Calculated results with some random noise added

At the approximate HSE06 level, the nearest-neighbour configuration of the Sc-on-Hf substitution and Y at a site normally held by Hf in monoclinic HfO2 (P21/c) (remark: the host may rearrange around Sc_Hf–Y_Hf(+1); the host may rearrange around Sc_Hf(+1)) shows a binding energy (positive if they attract) (Sc_Hf(+1) + Y_Hf(0) → Sc_Hf–Y_Hf(+1)) of 1.52 eV.
At the approximate HSE06 level, the La_Zr-H_i pair in monoclinic ZrO2 shows a binding energy with pair and constituents neutral of 4.95 eV.
At the approximate HSE06 level, a single Hf atom replacing Al paired with Y on the Al sublattice at nearest-neighbour distance in α-Al2O3 (remark: some electrons of Hf_Al–Y_Al(-2) may be the host's own; some electrons of Hf_Al(-2) may be the host's own) shows an energy gain upon Hf_Al(-2) + Y_Al(0) → Hf_Al–Y_Al(-2) of 1.27 eV.
At the approximate HSE06 level, Mg on Ga's site next to interstitial Li in hexagonal GaN shows a complex binding energy with E_F at mid-gap of 0.69 eV.
At the approximate HSE06 level, a single Al atom replacing Si directly beside interstitial C in diamond cubic Si (remark: Al_Si–C_i can rearrange into a lower defect) shows a binding energy (positive if they attract) (Fermi level at mid-gap) of 0.75 eV.
According to approximate HSE06, C on Si's site next to interstitial K in α-quartz SiO2 has a reaction energy gain for C_Si(0) + K_i(0) → C_Si–K_i(0) of 1.77 eV.
According to approximate HSE06, Hf on Si's site next to a vacancy of N in β-Si3N4 (P63/m) has a binding energy (positive if they attract) (Hf_Si(-1) + v_N(-2) → Hf_Si–v_N(-3)) of 2 eV.
At the approximate HSE06 level, a complex of an interstitial O atom and one Ga atom in place of a host Si atom at nearest-neighbour separation in 4H-SiC (P63mc) shows a fixed-charge binding energy for Ga_Si(-1) + O_i(+1) → Ga_Si–O_i(0) of 1.22 eV.
At the approximate HSE06 level, a Si atom occupying a Ge site beside Bi in place of one Ge atom in Ge-I shows a binding energy (positive if they attract) (between neutral defects) of 0.11 eV.
According to approximate HSE06, a vacant Al site beside C substituting for N in wurtzite AlN (remark: C_N–v_Al(+5) can rearrange into a lower defect; C_N–v_Al(+5) may not be converged; C_N–v_Al can rearrange into a lower defect; C_N(+4) may not be converged; v_Al can rearrange into a lower defect) has a binding energy for C_N(+4) + v_Al(+1) → C_N–v_Al(+5) of 6.86 eV.
According to approximate HSE06, a Ga vacancy paired with a vacancy on the P site in zinc-blende GaP (remark: v_Ga can rearrange into a lower defect; v_P can rearrange into a lower defect) has a fixed-charge binding energy (q = +2) of 2.06 eV.
At the approximate HSE06 level, a complex of a hafnium atom occupying an aluminum site and a Si_Al substitution in rhombohedral perovskite LaAlO3 shows a binding energy (positive if they attract) (Fermi level at the valence band's top) of 0.03 eV.
At the approximate HSE06 level, the B_Be-B_Be pair in wurtzite BeO shows a binding energy (positive if they attract) (between neutral defects) of 3.13 eV.
According to approximate HSE06, the Zn_Sn-V_O pair in rutile SnO2 (P42/mnm) has a binding energy in the neutral charge state of 5.14 eV.
At the approximate HSE06 level, the N_O-H_i pair in monoclinic Ga2O3 shows an association energy for N_O(-1) + H_i(+1) → N_O–H_i(0) of 1.19 eV.
According to approximate HSE06, the Ga_Hf-Ga_Hf pair in Hf0.5Zr0.5O2 in hafnia's polar orthorhombic form, with Hf and Zr in alternate (001) planes has a binding energy (positive if they attract) (Ga_Hf(-1) + Ga_Hf(-1) → Ga_Hf–Ga_Hf(-2)) of -0.14 eV.
According to approximate HSE06, Al substituting for Si immediately neighbouring Al on the Si sublattice in orthorhombic Si2N2O has a binding energy (positive if they attract) (Al_Si(0) + Al_Si(+1) → Al_Si–Al_Si(+1)) of 0.25 eV.
At the approximate HSE06 level, N substituting for O and In on the Sn sublattice on neighbouring sites in litharge-type SnO shows a binding energy (positive if they attract) (Fermi level at mid-gap) of -0.32 eV.
According to approximate HSE06, Sc on Ti's site next to Sc on Ti's site in tetragonal SrTiO3 (I4/mcm) (remark: sensitive to the host's soft mode; the perfect host can distort, which the reference lacks) has a binding energy for E_F pinned at the conduction band's bottom of -0.37 eV.
At the approximate HSE06 level, the V_As-V_In complex in CuAu-I ordered InGaAs2 (P-4m2) (an ordered alloy) (remark: v_In can rearrange into a lower defect) shows a binding energy (positive if they attract) (v_As(+1) + v_In(0) → v_As–v_In(+1)) of 1.72 eV.
According to approximate HSE06, a single P atom replacing Si as a nearest neighbour of As substituting for Si in zinc-blende SiGe (an ordered alloy) (remark: As_Si–P_Si can rearrange into a lower defect; P_Si(+1) can rearrange into a lower defect) has an equilibrium binding energy at mid-gap of -0.22 eV.
According to approximate HSE06, a vacancy of In next to interstitial H in InGaZnO4 (P2/m) (an ordered alloy) (remark: the host may rearrange around v_In–H_i(+1); the host may rearrange around v_In(0)) has a complex binding energy, v_In(0) + H_i(+1) → v_In–H_i(+1) of 2.14 eV.
According to approximate HSE06, one Y atom in place of a host La atom next to the La monovacancy in hexagonal La2O3 (remark: the host may rearrange around Y_La–v_La(0); the host may rearrange around v_La(0)) has a binding energy (positive if they attract) (Fermi level at the host's own trapped hole's level) of 0.02 eV.
At the approximate HSE06 level, the Al_Y substitutional defect immediately neighbouring a single Si atom replacing Y in bixbyite Y2O3 shows a binding energy (positive if they attract) (Al_Y(0) + Si_Y(+1) → Al_Y–Si_Y(+1)) of 0.69 eV.